Output of a DFT surrogate.

SrFr7At7F17 in R-3m by ML-r²SCAN shifted to the HSE06 gap+SOC → direct-transition absorption coefficient α(589 nm) 0 per μm
C14H15Cl2N3Be in P-1 by ML-r²SCAN+rVV10 shifted to the HSE06 gap → direct-transition absorption coefficient α(589 nm) 0 per μm
MnRbP in P4/nmm by ML-r²SCAN+rVV10 shifted to the HSE06 gap → direct-transition absorption coefficient α(589 nm) 2 per μm
CuHo3SiTe7 in P63 by ML-r²SCAN shifted to the HSE06 gap → direct-transition absorption coefficient α(589 nm) 3 per μm
AgLaBaTe2S in Cmcm by ML-r²SCAN+rVV10 shifted to the HSE06 gap → direct-transition absorption coefficient α(589 nm) 0 per μm
Mn10Sr3PO16 in C2/c by ML-r²SCAN+U shifted to the HSE06 gap → direct-transition absorption coefficient α(589 nm) 2 per μm
Bi2CdBaS6 in P21/c by ML-r²SCAN shifted to the HSE06 gap+SOC → direct-transition absorption coefficient α(589 nm) 10 per μm
VAg2LiO4 in Pmn21 by ML-r²SCAN shifted to the HSE06 gap → direct-transition absorption coefficient α(589 nm) 0 per μm
Rb2ZrOF4 in Cmcm by ML-r²SCAN shifted to the HSE06 gap → direct-transition absorption coefficient α(589 nm) 0 per μm
Co5NdO12 in C2/m by ML-r²SCAN+U+rVV10 shifted to the HSE06 gap → direct-transition absorption coefficient α(589 nm) 0 per μm
Cd2Rb2O3 in C2/m by ML-r²SCAN shifted to the HSE06 gap → direct-transition absorption coefficient α(589 nm) 2 per μm
MgPdSm2O6 in P-1 by ML-r²SCAN+U shifted to the HSE06 gap → direct-transition absorption coefficient α(589 nm) 0 per μm